Ca4Pt3Cu (space group Pmm2)
functional: ML-r²SCAN
real part of the dielectric function at 633 nm: 1.1

B$_{2}$Bi$_{2}$O$_{7}$Zn (space group P321)
functional: ML-r²SCAN
band gap pressure coefficient: -17 meV/GPa